Zr (P6/mmm), dilute Si solute; ML-r2SCAN meta-GGA; solution energy relative to the elemental solute -0.95 eV
HfGe contact on 3C-SiC(001); ML-r2SCAN meta-GGA; interfacial energy 2.00 J/m²
Li2CuVSe2S2 (Amm2); ML-r2SCAN meta-GGA; effective mass (holes) 1.34 m_e
AgNb3O8 (Ibam), Gd dopant on a Nb site (Gd_Nb); ML-HSE06 hybrid DFT (remark: further charges may be stable; 4f levels left out); E(+1/0) - E_VBM 0.28 eV
KNa3MnFe2Cl13 (P-3); ML-HSE06 hybrid DFT; predicted band gap 1.82 eV
AlAs(110) (F-43m) on As2Se3(010) (P2_1/c); ML-r²SCAN+rVV10 (remark: this method failed a lab check); interfacial work of separation 0.36 J/m²
BeZnSn2As4 (I-4), Cd on Sn's site, in the growth that favours it most; ML-r²SCAN with HSE06 band edges (remark: further charges may be stable); defect formation enthalpy with the Fermi energy at midgap 0.68 eV
Mg(0001) (P6_3/mmc)/GeO2(110) (P4_2/mnm) stack, fit 3; ML-r²SCAN+rVV10 with HSE06 band edges (remark: this method failed a lab check); Schottky barrier height for electrons 0.11 eV
Fe10GaB3(211) surface (Fm-3m); ML-r2SCAN meta-GGA; electron work function 4.41 eV
Cs3CeLa3Te8 (P4/mbm); ML-r²SCAN+rVV10; formation energy from the elements -1.66 eV atom⁻¹
CuNbO3 (C2/m), Cl on O's site; ML-r²SCAN with HSE06 band edges (remark: further charges may be stable); E(0/-1) - E_VBM 2.05 eV
K2Ba2NbFe3O10 (C2/m); ML-r²SCAN+U; bulk modulus B_0 80 GPa
CaPdIn (Pnma); ML-r2SCAN meta-GGA; electrical resistivity at 300 K 18.2 micro-ohm cm
amorphous Si0.69Y0.31O0.961N0.589; ML-r2SCAN meta-GGA (remark: a learned potential made the glass); predicted E_gap (incl. tail states) 3.55 eV
Cs3RbTe2S4 (P2); ML-HSE06 hybrid DFT; predicted band gap 1.92 eV
BiSc5Se4 (Ama2); ML-r2SCAN meta-GGA; predicted band gap 0.00 eV
Tl impurity in HCP Co at T = 750 K; ML-r2SCAN meta-GGA; GB segregation free energy -0.82 eV
Ba3Al2P4 (Pnma); ML-HSEsol; low-frequency dielectric constant 17.5
NaSbO3/KTa0.25Nb0.75O3 on SrSnO3(001); an ML model of a dielectric-dependent hybrid with spin–orbit coupling (remark: this method failed a lab check); VBM of NaSbO3 relative to KTa0.25Nb0.75O3 -0.52 eV
Na6MoO6 (R-3); ML-r2SCAN meta-GGA; bulk modulus B_0 64 GPa
InGaSb (In fraction 0.25)/InAlSb (In fraction 0.125) interface on GaAs(001); ML-HSE06 with spin–orbit coupling (remark: this method failed a lab check); CBM of In0.125Al0.875Sb relative to In0.25Ga0.75Sb -0.07 eV
amorphous (BaO)0.431(Y2O3)0.198(ZrO2)0.371; ML-r²SCAN+rVV10 (remark: a learned potential made the glass); formation energy -3.54 eV atom⁻¹
amorphous 72.6Al2O3-16P2O5-11.3HfO2 (mol%); ML-r²SCAN+rVV10 (remark: a learned potential made the glass); formation energy -3.10 eV atom⁻¹
RbBa3TeSe2S (Pmc2_1); ML-r²SCAN and r²SCAN+rVV10; low-frequency dielectric constant 10.6